At the ML-r²SCAN level, the (110) surface of Mg9Zr6AgSn5Mo (Cm) shows an electron work function of 3.67 eV.

At the ML-r²SCAN level, the (001) surface plane of cerium hafnium nitride CeHf2N4 (Cmcm, orthorhombic) shows an electron work function of 4.16 eV.

At the ML-r²SCAN level, the (100) surface of Y6Ga5 (Immm) shows an electron work function of 3.54 eV.

According to ML-r²SCAN, the (001) surface plane of lutetium iridium boride Lu2Ir5B4 (Fmmm, orthorhombic) has an electron work function of 3.88 eV.

At the ML-r²SCAN level, the (010) surface plane of gallium aluminum oxide Ga3Al10O17 (Cm, monoclinic) shows an electron work function of 4.55 eV.

According to ML-r²SCAN, the (10-1) surface plane of iron cobalt arsenide FeCoAs4 (P2/m, monoclinic) has an electron work function of 5.02 eV.

According to ML-r²SCAN, the (001) surface of La2Co2Ga2C (C2/m) has an electron work function of 2.67 eV.

At the ML-LDA level, the (100) surface plane of Zr3Cu3Zn8 intermetallic (Immm, orthorhombic) shows an electron work function of 4.55 eV.

According to ML-r²SCAN, the (011) surface plane of Fe2Ba intermetallic (Cmcm, orthorhombic) has an electron work function of 2.19 eV.

At the ML-PBEsol level, the (01-11) surface plane of Pt2AlGa2 intermetallic (P-3m1, trigonal) shows an electron work function of 4.51 eV.

At the ML-r²SCAN level, the (111) surface plane of calcium thorium nitride Ca3ThN3 (Pm-3m, cubic) shows an electron work function of 2.80 eV.

At the ML-r²SCAN level, the (001) surface plane of CaLa3Sn12 intermetallic (P4/nmm, tetragonal) shows an electron work function of 3.83 eV.